| Compound | Theory | Remark | Formation energy [eV/atom] |
|---|---|---|---|
| amorphous Zr–Si–S (60 at.% Zr, 14 at.% Si and 26 at.% S) | ML-r2SCAN+rVV10 | a learned potential made the glass | -1.06 |